ML-r2SCAN predicts that intermetallic Y4CrGa12 (I4/mcm) has an average interband contribution to Im(ε) in the 800–2500 nm range of 49.6.

ML-r2SCAN+rVV10 predicts that TlTa12Te16 (thallium tantalum telluride) (Cm) has a magnetic moment per atom of 0.000 μB per atom.

ML-r2SCAN gives Sr2Ag3ZnSn4 (P-4m2) a volume per atom of 25.2 Å³ per atom.

ML-r2SCAN predicts that Co2ZrIn3 (P4/mmm) has an interband part of Im ε(ω) at a photon energy of 0.75 eV of 37.6.

ML-r2SCAN predicts that Ni3Zn2Sb (nickel zinc antimonide) (Cmcm) has an ε′(633 nm) of -4.9.

ML-r2SCAN predicts that a neutral oxygen monovacancy (V_O) in Li8NpO6 (lithium neptunium oxide) (R-3) (in the oxygen-rich limit) has a change in net magnetisation of 0.18 Bohr magnetons.

ML-r2SCAN gives intermetallic Ba6Al3Zn8Ag6 (P4/mmm) an intensity reflection coefficient at 650 nm of 60.8 %.

ML-r2SCAN predicts that NiAlGe2 (nickel aluminum germanide) (Cmmm) has an intensity reflection coefficient at 450 nm of 54.6 %.

ML-r2SCAN gives intermetallic Ru7Co17 (C2/m) a Js of 1.543 T.

ML-r2SCAN+rVV10 gives C18H20Br2N4O6 (P-1) a conduction-band density-of-states effective mass of 6.9 m₀.

ML-r2SCAN+rVV10 gives hexagonal Be(0001)/monoclinic MgGeO3(110) a smallest cross-interface atomic separation of 1.62 Å.

ML-r2SCAN gives Ce2Sm2Lu2NbPN10 (P-3) a cohesive energy Ec of 6.13 eV/atom.

ML-r2SCAN+rVV10 predicts that SnTe3Se2 (P-3) has a phonon free energy at 1000 K of -523 meV per atom.

ML-r2SCANh predicts that Mg2CdS3 (Cc) has a magnetic moment per atom of 0.000 μB per atom.

ML-r2SCAN gives Mg2MnAlBRh3 (I-42m) a plasmonic quality factor −ε1/ε2 at 633 nm of 0.06.

ML-r2SCAN predicts that ZnLaP (P4/nmm) has a cohesive energy Ec of 4.04 eV/atom.

ML-r2SCAN+rVV10 predicts that RuAl(110)/ZrSi2(001) (remark: this method failed a lab check) has a contact angle of 69 degrees.

ML-r2SCAN+rVV10 and r2SCAN predicts that Al3RhS6 (R3) has a centre of the most intense infrared absorption band of 356 cm^-1.

ML-r2SCAN+rVV10 gives C12H7LaN2O7 (Cc) a ∂Eg/∂p of -53 meV/GPa.

ML-r2SCAN+rVV10 shifted to the HSE06 gap gives Ba5Sr5Pu3Zr2S20 (I4mm) an estimated absorption threshold measured from the band-gap energy of 0.174 eV.

ML-r2SCAN predicts that ErGeB2 (Pnma) has a lowest plasma frequency ωp of 2.81 eV.

ML-r2SCAN gives intermetallic Ir9Mo (C2/m) a volume scaling exponent of the magnetic moment of 7.54.

ML-r2SCAN predicts that Mg3Au20P6 (magnesium gold phosphide) (Fm-3m) has a bulk modulus of 118 GPa.

ML-r2SCAN predicts that disodium carbonate (Na2CO3) (P21/c) has an electron–LO-phonon coupling constant αe of 3.52.